Surrogate-model predictions

{"formula": "Ge", "sg": "Fd-3m", "case": "vacancy-mediated gold diffusion, diamond-cubic, on Ge's site, paired with a vacancy of Ge, charge +1", "xc": "ML-estimated HSE06", "migration energy [eV]": 0.95}
{"formula": "diamond", "case": "nearest-neighbor pair of interstitial Ni and substitutional Ge on the C sublattice", "xc": "ML-estimated HSE06", "charge-neutral pair binding energy [eV]": 0.24}
{"formula": "zinc-blende ZnTe", "case": "1NN complex of the C_Zn substitutional defect with an empty Te lattice site", "xc": "ML-estimated HSE06", "fixed-charge binding energy (q = 0) [eV]": 1.04}
{"formula": "β-Ga2O3", "case": "C replacing an O atom paired with Na in place of one Ga atom", "xc": "ML-predicted HSE06", "complex binding energy with E_F at the host's own trapped hole's level [eV]": 5.08}
{"formula": "rhombohedral LaAlO3", "sg": "R-3c", "case": "first-neighbour pair formed by Ge on the Al sublattice and Be on the Al sublattice", "xc": "surrogate HSE06", "E_B (neutral) [eV]": 4.5}
{"formula": "quartz-type GeO2", "case": "Be_Ge substitutional defect paired with In at a site normally held by Ge at nearest-neighbour distance", "xc": "ML-predicted HSE06", "binding energy, neutral complex from neutral partners [eV]": 1.5}
{"formula": "molybdenite (MoS2)", "sg": "P63/mmc", "case": "Ta_Mo substitutional defect with K at an interstitial site as its nearest neighbour", "xc": "ML-estimated HSE06", "binding energy for E_F pinned at the conduction band's bottom [eV]": 0.39}
{"formula": "α-GaN", "case": "As_N-Cr_i pair", "xc": "surrogate HSE06", "neutral complex dissociation energy [eV]": 0.4}
{"formula": "cubic ZnS", "case": "first-neighbour pair formed by Br at a site normally held by S and the Li-on-Zn substitution", "xc": "surrogate HSE06", "binding energy associated with Br_S(+1) + Li_Zn(-1) → Br_S–Li_Zn(0) [eV]": 0.82}
{"formula": "zinc-blende GaAs", "case": "Te on As's site next to interstitial Cu", "xc": "estimated HSE06", "neutral-state association energy [eV]": 0.54}
{"formula": "bixbyite In2O3", "sg": "Ia-3", "case": "complex of Cd at an In site and an extra, interstitial F atom", "xc": "ML-estimated HSE06", "remark": "shallow levels aren't counted", "distance of the -1/-2 level below the conduction band [eV]": 1.06}
{"formula": "HfZrO4", "sg": "Pc", "case": "La at a Zr site beside Fe at a Hf site, an ordered alloy", "xc": "ML-estimated HSE06", "remark": "shallow levels aren't counted", "ε(-4/-5) − E_V [eV]": 5.5}
{"formula": "2H-WSe2", "sg": "P63/mmc", "case": "Mo at a W site next to an extra, interstitial Be atom", "xc": "surrogate HSE06", "binding energy (positive if they attract) (between neutral defects) [eV]": -0.05}
{"formula": "monoclinic HfO2", "sg": "P21/c", "case": "substitutional C on the O sublattice paired with a Cr interstitial", "xc": "surrogate HSE06", "reaction energy gain for C_O(+1) + Cr_i(+1) → C_O–Cr_i(+2) [eV]": 1.93}
{"formula": "rutile SnO2", "sg": "P42/mnm", "case": "substitutional Si on the Sn site next to Al at a site normally held by Sn", "xc": "surrogate HSE06", "remark": "shallow levels aren't counted", "depth of the 0/-1 level below the CBM [eV]": 1.64}
{"formula": "Si2N2O", "sg": "Cmc21", "case": "carbon atom occupying an oxygen site next to a Hf_Si substitution", "xc": "ML-predicted HSE06", "remark": "shallow levels aren't counted", "ε(+1/0) − E_V [eV]": 1.42}